CsRbHg2F8 in I-4; ML-r2SCAN meta-GGA; E_f: -1.88 eV/atom
BaLa6Tb2Te10 in Cmcm; ML-r²SCAN+rVV10; E_f: -1.82 eV/atom
LaMg3Fe2 in P6/mmm; ML-GGA-PBEsol; E_f: 0.17 eV/atom
Mg4PuO6 in R-3c; ML-r²SCAN+U; E_f: -2.97 eV/atom
Mn2FeAu4 in C2/m; ML-r2SCAN meta-GGA; E_f: -0.14 eV/atom
LaTiAsO2 in Cmcm; ML-r2SCAN meta-GGA; E_f: -2.78 eV/atom
BaAgTmS3 in Cmcm; ML-r²SCAN+rVV10; E_f: -1.94 eV/atom
C16H10N4O4 in P-1; ML-r²SCAN+rVV10; E_f: -0.09 eV/atom